Calculated results with some random noise added

Crystal	Symmetry	System	Method	Remark	Result
polar orthorhombic HfO2	-	Ta on Hf's site next to Zr on Hf's site	approximate HSE06	some electrons of Ta_Hf–Zr_Hf(-4) may be the host's own; some electrons of Ta_Hf(-4) may be the host's own	fixed-charge binding energy for Ta_Hf(-4) + Zr_Hf(0) → Ta_Hf–Zr_Hf(-4) -0.02 eV
monoclinic ZrO2	-	La on Zr's site next to Mg on Zr's site	approximate HSE06	the host may rearrange around La_Zr–Mg_Zr(-1)	defect-pair binding energy for La_Zr(-1) + Mg_Zr(0) → La_Zr–Mg_Zr(-1) 0.64 eV
wurtzite GaN	-	substitutional As on the N site as a nearest neighbour of the Sn_Ga substitutional defect	approximate HSE06	-	binding energy for all-neutral constituents 0.55 eV
crystalline InGaZnO4, with Ga and Zn ordered in rows	-	one F atom in an interstitial position as a nearest neighbour of Al on the Zn sublattice	approximate HSE06	the host may rearrange around Al_Zn–F_i(+1)	transition level above valence band (+1/0) 0.77 eV
Ge-I	-	nearest-neighbor pair of N at a Ge site and a C_Ge substitution	approximate HSE06	-	charge-conserving binding energy for C_Ge(0) + N_Ge(0) → C_Ge–N_Ge(0) 0.6 eV
alpha-Al2O3	R-3c	nearest-neighbour pair of substitutional Zr on the Al site and one N atom in place of a host O atom	approximate HSE06	N_O–Zr_Al(+4) may not be converged; the host may rearrange around N_O–Zr_Al(+4)	+4/+2 level, VBM-referenced 0.62 eV
CaF2	Fm-3m	-1 state of the H interstitial, fluorite-type	approximate r2SCAN	-	diffusion barrier (in all three dimensions) 0.88 eV
4H-SiC	P63mc	Si_C-Si_C pair	approximate HSE06	-	+1/0 level below the conduction band minimum 1.99 eV
hexagonal La2O3	-	Sr-on-La substitution adjacent to substitutional Sr on the La site	approximate HSE06	-	binding energy (positive if they attract) (Sr_La(-1) + Sr_La(-1) → Sr_La–Sr_La(-2)) -0.27 eV
B1 MgO	-	Ga replacing a Mg atom paired with a N atom occupying an O site	approximate HSE06	-	transition level above valence band (+2/+1) 0.34 eV
alpha-quartz SiO2	-	nearest-neighbour configuration of Ge at a site normally held by Si and the Mg_Si substitutional defect	approximate HSE06	the host may rearrange around Ge_Si–Mg_Si(+1); the host may rearrange around Mg_Si(+1); a lower state of Mg_Si(+1) may be missing	binding energy (positive if they attract) (Ge_Si(0) + Mg_Si(+1) → Ge_Si–Mg_Si(+1)) 0.04 eV
Ga2O3	-	vacancy-assisted Cl on O sites (with V_O) in charge state +3, β-phase	approximate r2SCAN	The guest and the vacancy have formal charges of one sign, so they may repel, and be kept together only by the definition	long-range migration barrier (along [0 1 0]) 1.72 eV